At the ML-r2SCAN meta-GGA level, amorphous Si0.52La0.35Al0.13O0.97N0.52 (remark: a learned potential made the glass) shows a dielectric constant κ (static) of 14.2. At the ML-r2SCAN meta-GGA level, amorphous (Ga2O3)0.376(Ta2O5)0.224(SnO2)0.4 (remark: a learned potential made the glass) shows a dielectric constant κ (static) of 13.8.